Machine-learning estimates, not calculations

surrogate HSE06 run on anatase TiO2, Cu at an interstitial site immediately neighbouring substitutional Sn on the Ti site finished: pair binding energy at total charge +2 = -0.01 eV
ML-HSE06 run on monoclinic ZrO2 [P21/c], Re at a site normally held by Zr adjacent to a single Se atom replacing O finished: Fermi-level-dependent binding energy at the host's own trapped hole's level = -1.77 eV
ML-HSE06 run on zinc-blende GaAs, B on Ga's site next to interstitial F finished: binding energy (positive if they attract) (Fermi level at the conduction band's bottom) = 0.08 eV
surrogate HSE06 run on InGaZnO4 [P2/m], nearest-neighbour pair of the Si_Zn substitutional defect and the Li-on-Zn substitution, an ordered alloy finished: energy lowering upon pairing, Li_Zn(-1) + Si_Zn(+2) → Li_Zn–Si_Zn(+1) = 0.87 eV